Machine-learning estimates, not calculations

{"compound": "2H-WS2", "system": "selenium replacing a sulfur atom paired with interstitial hydrogen", "method": "ML-predicted HSE06", "binding energy (attraction positive) for Se_S(0) + H_i(+1) → Se_S–H_i(+1) [eV]": 0.12}